Estimated by a model fitted to DFT

Compound	System	Theory	Binding energy (positive if they attract) (Ga_Ge(-1) + Sb_Ge(+1) → Ga_Ge–Sb_Ge(0)) [eV]
Ge (germanium)	Sb_Ge-Ga_Ge	surrogate DFT-HSE06	0.44